BaGeV2O8 in P-3 (300 K) was studied in ML-r2SCAN, where its isotopically pure lattice thermal conductivity equals 2.2 W/(m K).
Within ML-r2SCAN, ZnPt3O7 in R-3 (temperature: 300) is found to have a mean lattice thermal conductivity with one isotope of each element at 300 K by the Boltzmann equation in r2SCAN of 51 W/(m K).
Within ML-r2SCAN, Rb4UPb2SeO12 in Cc (at 300 K) is found to have an isotopically pure lattice thermal conductivity of 1.2 W/(m K).
Within ML-r²SCAN+rVV10, Rb2BaSnTe4 in P21212 (temperature: 300) is found to have a mean lattice thermal conductivity with one isotope of each element at 300 K by the Boltzmann equation in r2SCAN of 0.4 W/(m K).
BSbO4 in Cmmm (300 K) was studied in ML-r2SCAN, where its isotopically pure lattice thermal conductivity equals 42 W/(m K).
Mn3VS4 in R-3m (300 K) was studied in ML-r²SCAN+rVV10, where its isotopically pure lattice thermal conductivity equals 4 W/(m K).
Sn3B12P12C5 in R3m (temperature: 300) was studied in ML-r2SCAN, where its mean lattice thermal conductivity with one isotope of each element at 300 K by the Boltzmann equation in r2SCAN equals 42 W/(m K).
Within ML-r2SCAN, SbO(PO4) in C2/c (300 K) is found to have an isotopically pure lattice thermal conductivity of 7 W/(m K).
Within ML-r²SCAN+rVV10, NaIrS2 in R-3m (300 K) is found to have an isotopically pure lattice thermal conductivity of 13 W/(m K).
Within ML-r2SCAN, KInS2 in I4/mcm is found to have a mean lattice thermal conductivity with one isotope of each element at 300 K by the Boltzmann equation in r2SCAN of 2.6 W/(m K).
Within ML-r2SCAN, PbSm3O6 in R-3 is found to have a mean lattice thermal conductivity with one isotope of each element at 300 K by the Boltzmann equation in r2SCAN of 4 W/(m K).
GeS2 in P21/c (at 300 K) was studied in ML-r²SCAN+rVV10, where its isotopically pure lattice thermal conductivity equals 1.3 W/(m K).
CaCdF4 in C2/m (300 K) was studied in ML-r2SCAN, where its isotopically pure lattice thermal conductivity equals 4 W/(m K).
RbCaSb in P4/nmm (300 K) was studied in ML-r²SCAN+rVV10, where its isotopically pure lattice thermal conductivity equals 1.6 W/(m K).
Within ML-r2SCAN, Sr5Ga2F16 in P-1 (300 K) is found to have an isotopically pure lattice thermal conductivity of 1.2 W/(m K).
Within ML-r2SCAN, zinc silicon phosphide (ZnSiP2) in I-42d (300 K) is found to have an isotopically pure lattice thermal conductivity of 30 W/(m K).